A fitted model's guesses for known or invented materials (not first-principles results).

* interface of In0.625Ga0.375As0.6875P0.3125 with Mg0.75Hg0.25Se, (001) orientation, at the in-plane lattice constant of Hg0.25Mg0.75Se: ML-HSE06 + SOC (remark: this method failed a lab check) band offset CBM(Hg0.25Mg0.75Se) − CBM(In0.625Ga0.375As0.6875P0.3125) 0.35 eV
* interface of Ga0.625In0.375Sb with In0.0625Al0.25Ga0.6875Sb, (110) orientation, at the in-plane lattice constant of GaAs: ML-HSE06 + SOC (remark: this method failed a lab check) band offset CBM(In0.0625Al0.25Ga0.6875Sb) − CBM(In0.375Ga0.625Sb) 0.26 eV
* interface of Cd0.8125Zn0.1875Se with Al0.375In0.625As, (001) orientation, at the in-plane lattice constant of AlP: ML-HSE06 + SOC (remark: this method failed a lab check) band offset CBM(In0.625Al0.375As) − CBM(Zn0.1875Cd0.8125Se) 0.42 eV
* AlAs0.4375Sb0.5625/In0.4375Ga0.5625As on In0.0125Al0.9875As(110): ML-HSE06 + SOC (remark: this method failed a lab check) band offset CBM(In0.4375Ga0.5625As) − CBM(AlAs0.4375Sb0.5625) -0.15 eV
* interface of Ga0.125In0.875As with InP, (001) orientation, at the in-plane lattice constant of In0.375Al0.625As: ML-HSE06 + SOC (remark: this method failed a lab check) band offset CBM(InP) − CBM(In0.875Ga0.125As) 0.46 eV
* interface of InP0.9375As0.0625 with Hg0.375Zn0.625S0.5Te0.5, (001) orientation, at the in-plane lattice constant of InP: ML-HSE06 + SOC (remark: this method failed a lab check) band offset CBM(Hg0.375Zn0.625S0.5Te0.5) − CBM(InAs0.0625P0.9375) -0.04 eV
* interface of In0.5Al0.5As0.5Sb0.5 with Al0.4375In0.5625As, (001) orientation, at the in-plane lattice constant of GaSb: ML-HSE06 + SOC (remark: this method failed a lab check) band offset CBM(In0.5625Al0.4375As) − CBM(In0.5Al0.5As0.5Sb0.5) -0.36 eV
* interface of ZnSe0.5625S0.4375 with Ga0.5625Al0.4375As, (110) orientation, at the in-plane lattice constant of GaAs: ML-HSE06 + SOC (remark: this method failed a lab check) band offset CBM(Al0.4375Ga0.5625As) − CBM(ZnS0.4375Se0.5625) 0.42 eV
* interface of In0.4375Ga0.5625P0.875Sb0.125 with Ga0.875In0.125As, (001) orientation, at the in-plane lattice constant of GaP0.625Sb0.375: ML-HSE06 + SOC (remark: this method failed a lab check) band offset CBM(In0.125Ga0.875As) − CBM(In0.4375Ga0.5625P0.875Sb0.125) -0.29 eV
* interface of In0.4375Ga0.5625As0.375Sb0.625 with Mg0.8125Zn0.1875Se, (001) orientation, at the in-plane lattice constant of GaAs: ML-HSE06 + SOC (remark: this method failed a lab check) band offset CBM(Zn0.1875Mg0.8125Se) − CBM(In0.4375Ga0.5625As0.375Sb0.625) 0.42 eV
* interface of In0.75Al0.25As0.875Sb0.125 with Ga0.3125Al0.6875Sb, (110) orientation, at the in-plane lattice constant of InAs: ML-HSE06 + SOC (remark: this method failed a lab check) band offset CBM(Al0.6875Ga0.3125Sb) − CBM(In0.75Al0.25As0.875Sb0.125) 1.06 eV
* interface of InP with Al0.4375In0.5625As, (001) orientation, at the in-plane lattice constant of InAs0.4375Sb0.5625: ML-HSE06 + SOC (remark: this method failed a lab check) band offset CBM(In0.5625Al0.4375As) − CBM(InP) 0.11 eV
* interface of In0.4375Al0.4375Ga0.125Sb with Ga0.25Al0.75Sb, (110) orientation, at the in-plane lattice constant of InP: ML-HSE06 + SOC (remark: this method failed a lab check) band offset CBM(Al0.75Ga0.25Sb) − CBM(In0.4375Al0.4375Ga0.125Sb) 0.10 eV
* interface of In0.8125Ga0.1875As0.3125P0.6875 with Ga0.75In0.25P, (001) orientation, at the in-plane lattice constant of InP: ML-HSE06 + SOC (remark: this method failed a lab check) band offset CBM(In0.25Ga0.75P) − CBM(In0.8125Ga0.1875As0.3125P0.6875) 0.32 eV
* interface of Mg0.625Hg0.375S with Al0.1875Ga0.8125As0.125P0.875, (001) orientation, at the in-plane lattice constant of GaAs: ML-HSE06 + SOC (remark: this method failed a lab check) band offset CBM(Al0.1875Ga0.8125As0.125P0.875) − CBM(Hg0.375Mg0.625S) 0.55 eV
* interface of In0.9375Al0.0625As with Ga0.125Al0.875N, (0001) orientation, at the in-plane lattice constant of AlN: ML-HSE06 + SOC (remark: this method failed a lab check) band offset CBM(Al0.875Ga0.125N) − CBM(Al0.0625In0.9375As) 1.65 eV